O-terminated diamond(001)–LaRh3 interface | ML-r2SCAN with HSE06 band edges (remark: this method failed a lab check) | n-type Schottky barrier 3.81 eV
Ba7Mg3Ga22Cu [Pnma] | ML-r2SCAN | formation energy -0.42 eV per atom
Co4Si4Ni4Pt5 [I212121] | ML-r2SCAN | estimated electronic band gap 0.00 eV
lithium zinc silicide LiZn2Si2 [P4/mbm] | ML-r2SCAN | resistivity ρ at 300 K 17.4 uOhm cm
PbZr0.25Ti0.75O3/LaAl0.75Lu0.25O3 heterojunction on a (001) PbTiO3 substrate | an ML model of a dielectric-dependent hybrid+SOC (remark: this method failed a lab check) | VBO (PbZr0.25Ti0.75O3 − LaAl0.75Lu0.25O3) 0.78 eV
melt-quenched amorphous Al–Sn–S (30 at.% Al, 9 at.% Sn and 61 at.% S) | ML-r2SCAN (remark: a learned potential made the glass) | zero-frequency dielectric constant 11.1
NaMn(SeO4)2 [C2/m], (001) surface, from the bulk band edges | ML-r2SCAN | E_vac − E_VBM 5.73 eV
Pd-Mg-Ba compound Pd3MgBa2 [Cmmm], (010) surface plane | ML-r2SCAN | O adsorption energy (r2SCAN) -0.89 eV